Estimates, from a fitted model

Columns: ML-estimated volume per atom [Å³ per atom]; ML-estimated enthalpy of formation from the elements [eV/atom]
AcNa6Sc2Br15 = 30.4 -2.0
PoGe = 29.0 -0.15
La₂U₂S₉ = 22.4 -1.9
Pu₅Fe₃ = 19.54 -0.09
UH2ClO2 = 13.20 -2.1
ScRu₃U [Cmcm, orthorhombic] = 16.97 -0.36
KUAsO₇ = 16.82 -2.4
KUB₅ClO₁₁ [P2₁/c, monoclinic] = 13.50 -2.7
Ag₂PuCl₆ = 26.1 -1.4
NpAgS₂O₈ [P-1, triclinic] = 13.54 -1.8
Th₂RhC₄ = 14.91 -0.50
Rb₄Y₂UGe₄O₁₆ = 16.66 -2.6
Na₂U₀.₉₅W₀.₀₅P₂O₉ = 13.89 -2.8
BaPa2C2O8 = 14.01 -2.9
Cs₂U₂As₁₁S₂₅ [P1, triclinic] = 26.0 -0.53
PuAl20Cr2 [Fd-3m] = 16.46 -0.16